Approximate values from a learned model (not first-principles results)

When Nd2Ti3O8Br2 (P-42c) is calculated with ML-DFT (r2SCAN), the c-axis hole mass mh,c is 3.8 m_0.
When Zn3S2Se (Cc) is calculated with ML-r2SCAN+rVV10, the predicted dE_g/d ln V is -4.65 eV.